a crystalline HfTiC2/a-HfSiO4 stack, with 2 interfacial O atoms per nm² was studied in ML-r2SCAN meta-GGA (remark: a learned potential made the glass; this method failed a lab check), where its metal gate effective work function equals 4.02 eV.
Within ML-r2SCAN meta-GGA, a PtRu/a-HfO2 stack, with 4.5 interfacial O atoms per nm² (remark: a learned potential made the glass; this method failed a lab check) is found to have a metal gate effective work function of 5.53 eV.
Within ML-r2SCAN meta-GGA, crystalline Hf3TiN4 on amorphous ZrO2 with 2 O/nm² between them (remark: a learned potential made the glass; this method failed a lab check) is found to have a metal gate effective work function of 3.63 eV.
Ga3Os on amorphous Al2O3 was studied in ML-r2SCAN meta-GGA (remark: a learned potential made the glass; this method failed a lab check), where its metal gate effective work function equals 3.86 eV.
Within ML-r2SCAN meta-GGA, a V3W/a-HfO2 stack, with 7 interfacial O atoms per nm² (remark: a learned potential made the glass; this method failed a lab check) is found to have a metal gate effective work function of 4.15 eV.
a Ca3Hf/a-HfO2 stack was studied in ML-r2SCAN meta-GGA (remark: a learned potential made the glass; this method failed a lab check), where its metal gate effective work function equals 3.25 eV.
Within ML-r2SCAN meta-GGA, a Be3W/a-ZrO2 stack, with 2 interfacial O atoms per nm² (remark: a learned potential made the glass; this method failed a lab check) is found to have a metal gate effective work function of 3.82 eV.
Zn on amorphous Al2O3 with 2 O/nm² between them was studied in ML-r2SCAN meta-GGA (remark: a learned potential made the glass; this method failed a lab check), where its metal gate effective work function equals 4.42 eV.
Within ML-r2SCAN meta-GGA, a GaIn/a-HfSiO4 stack (remark: a learned potential made the glass; this method failed a lab check) is found to have a metal gate effective work function of 4.20 eV.
largely disordered Al3Ni on amorphous ZrO2 with 7 O/nm² between them was studied in ML-r2SCAN meta-GGA (remark: a learned potential made the glass; this method failed a lab check), where its metal gate effective work function equals 3.50 eV.
Within ML-r2SCAN meta-GGA, a Si3Ag/a-SiO2 stack (remark: a learned potential made the glass; this method failed a lab check) is found to have a metal gate effective work function of 4.00 eV.
Within ML-r2SCAN meta-GGA, largely disordered Ag3Ga on amorphous Al2O3 with 2 O/nm² between them (remark: a learned potential made the glass; this method failed a lab check) is found to have a metal gate effective work function of 4.94 eV.
Within ML-r2SCAN meta-GGA, Cu3Sb on amorphous SiO2 (remark: a learned potential made the glass; this method failed a lab check) is found to have a metal gate effective work function of 4.36 eV.
a crystalline V3MoC4/a-ZrO2 stack was studied in ML-r2SCAN meta-GGA (remark: a learned potential made the glass; this method failed a lab check), where its metal gate effective work function equals 4.26 eV.
Within ML-r2SCAN meta-GGA, Tl on amorphous HfO2 (remark: a learned potential made the glass; this method failed a lab check) is found to have a metal gate effective work function of 3.83 eV.
Within ML-r2SCAN meta-GGA, a crystalline Sr3Ca/a-ZrO2 stack (remark: a learned potential made the glass; this method failed a lab check) is found to have a metal gate effective work function of 3.48 eV.